ML-DFT (r2SCAN) predicts that Ti5Ta3O9 (P1) has a plasmonic quality −ε1/ε2 at 633 nm of 0.01.

ML-DFT (r2SCAN) gives Zn2Ga4Ni18B2C (No. 123) a plasmonic quality −ε1/ε2 at 633 nm of 0.46.

ML-DFT (r2SCAN) gives BaCa6Mg8CrIn2 (No. 65) a plasmonic quality −ε1/ε2 at 633 nm of 0.75.

ML-DFT (r2SCAN) predicts that Y2NiRu3 (No. 115) has a plasmonic quality −ε1/ε2 at 633 nm of 0.28.

ML-DFT (r2SCAN) gives Y6RhAl2 (No. 189) a plasmonic quality −ε1/ε2 at 633 nm of 0.10.

ML-DFT (r2SCAN) gives La2Ag3Zn (No. 69) a plasmonic quality −ε1/ε2 at 633 nm of 1.32.

ML-DFT (r2SCAN) gives La2AgPt (Fm-3m) a plasmonic quality −ε1/ε2 at 633 nm of 0.00.

ML-DFT (r2SCAN) gives Mg5Sc5Zn2CuPd (R-3m) a plasmonic quality −ε1/ε2 at 633 nm of 0.40.

ML-DFT (r2SCAN) predicts that Sr3Ag3Au2 (No. 63) has a plasmonic quality −ε1/ε2 at 633 nm of 0.46.

ML-DFT (r2SCAN) gives Au5AlSn4 (No. 2) a plasmonic quality −ε1/ε2 at 633 nm of 1.11.

ML-DFT (r2SCAN) gives BaAgAu2In (I-4m2) a plasmonic quality −ε1/ε2 at 633 nm of 0.91.

ML-DFT (r2SCAN) gives Ca3Pd4Sb4 (No. 71) a plasmonic quality −ε1/ε2 at 633 nm of 0.03.

ML-DFT (r2SCAN) gives Sr2Ni4GeAs3 (P-4m2) a plasmonic quality −ε1/ε2 at 633 nm of 0.51.

ML-DFT (r2SCAN) predicts that Ta2V3Os (No. 194) has a plasmonic quality −ε1/ε2 at 633 nm of 0.00.

ML-DFT (r2SCAN) predicts that La3Au2Ge4 (C2/m) has a plasmonic quality −ε1/ε2 at 633 nm of 0.00.

ML-DFT (r2SCAN) predicts that CuSeZn2 (No. 225) has a plasmonic quality −ε1/ε2 at 633 nm of 0.11.

ML-DFT (r2SCAN) gives Be5InCoPd5 (No. 162) a plasmonic quality −ε1/ε2 at 633 nm of 0.47.

ML-r2SCAN+rVV10 predicts that K6InP2 (No. 140) has a plasmonic quality −ε1/ε2 at 633 nm of 0.01.

ML-DFT (r2SCAN) predicts that Ca5Sb3Mo4Pt5Au (P4/mmm) has a plasmonic quality −ε1/ε2 at 633 nm of 0.02.

ML-DFT (r2SCAN) gives Hf4RhPt2Ag (R-3m) a plasmonic quality −ε1/ε2 at 633 nm of 0.55.

ML-DFT (r2SCAN) predicts that MnCu7 (Fm-3m) has a plasmonic quality −ε1/ε2 at 633 nm of 0.68.

ML-DFT (r2SCAN) gives Ag2Cu9Mg4 (P-3m1) a plasmonic quality −ε1/ε2 at 633 nm of 3.35.

ML-DFT (r2SCAN) predicts that Y2Ag3In (No. 8) has a plasmonic quality −ε1/ε2 at 633 nm of 0.55.

ML-DFT (r2SCAN) gives Sm2RhSi (No. 38) a plasmonic quality −ε1/ε2 at 633 nm of 0.13.

ML-DFT (r2SCAN) gives YIn2Bi (Fm-3m) a plasmonic quality −ε1/ε2 at 633 nm of 0.86.

ML-DFT (r2SCAN) predicts that Cu8Rh4Se7N (No. 72) has a plasmonic quality −ε1/ε2 at 633 nm of 0.04.

ML-DFT (r2SCAN) gives AgAu2Co (No. 160) a plasmonic quality −ε1/ε2 at 633 nm of 0.89.

ML-DFT (r2SCAN) gives Ga10Ir3Pd5Au2 (No. 123) a plasmonic quality −ε1/ε2 at 633 nm of 0.44.

ML-DFT (r2SCAN) gives Y3Cu4Ni2 (No. 10) a plasmonic quality −ε1/ε2 at 633 nm of 0.42.

ML-DFT (r2SCAN) predicts that Co2SnAl3 (No. 123) has a plasmonic quality −ε1/ε2 at 633 nm of 0.17.

ML-DFT (r2SCAN) predicts that Mg3Pt3In (No. 63) has a plasmonic quality −ε1/ε2 at 633 nm of 0.86.

ML-DFT (r2SCAN) gives Y4Hf6Ga15Sn9Pt12 (No. 115) a plasmonic quality −ε1/ε2 at 633 nm of 0.00.